Estimates from a network trained on simulations for materials that may not exist:

[ML-r2SCAN+rVV10] film of cubic Tm2O3(110) on orthorhombic GdScO3(001) (remark: this method failed a lab check): work per unit area to separate the interface into two free surfaces = 2.00 J m⁻²
[ML-r2SCAN+rVV10] P63/mmc Zn(0001) on P42/mnm SnO2(100) (remark: this method failed a lab check): work per unit area to separate the interface into two free surfaces = 0.81 J m⁻²
[ML-r2SCAN+rVV10] film of hexagonal Co(10-10) on orthorhombic AlGaN2(010) [wurtzite (10-10)] (remark: this method failed a lab check): work per unit area to separate the interface into two free surfaces = 2.59 J m⁻²
[ML-r2SCAN+rVV10] Fd-3m Si(111) on I4/mmm Hf3Te2(001) (remark: this method failed a lab check): work per unit area to separate the interface into two free surfaces = 0.75 J m⁻²
[ML-r2SCAN+rVV10] film of cubic BP(110) on hexagonal Hf2S(0001) (remark: this method failed a lab check): work per unit area to separate the interface into two free surfaces = 3.96 J m⁻²
[ML-r2SCAN+rVV10] film of hexagonal YSi2(11-20) on rhombohedral RbLaSe2(11-20) (remark: this method failed a lab check): work per unit area to separate the interface into two free surfaces = 0.67 J m⁻²
[ML-r2SCAN+rVV10] Pm-3m YAg(110) on P4mm PbTiO3(100) (remark: this method failed a lab check): work per unit area to separate the interface into two free surfaces = 2.53 J m⁻²
[ML-r2SCAN+rVV10] film of trigonal Ti6O(10-10) on cubic BaTe(100) (remark: this method failed a lab check): work per unit area to separate the interface into two free surfaces = 1.25 J m⁻²
[ML-r2SCAN+rVV10] P-3m1 Sc2C(0001) on F-43m GaAs(100) (remark: this method failed a lab check): work per unit area to separate the interface into two free surfaces = 2.90 J m⁻²
[ML-r2SCAN+rVV10] film of rhombohedral Bi2Te2Se(0001) on monoclinic SrNb2O6(011) (remark: this method failed a lab check): work per unit area to separate the interface into two free surfaces = 0.28 J m⁻²
[ML-r2SCAN+rVV10] film of cubic Au(100) on cubic Cu3TaS4(100) (remark: this method failed a lab check): work per unit area to separate the interface into two free surfaces = 0.97 J m⁻²
[ML-r2SCAN+rVV10] film of hexagonal WC(11-20) on TiO2(110) [P42/mnm], coincidence cell 3 (remark: this method failed a lab check): work per unit area to separate the interface into two free surfaces = 1.74 J m⁻²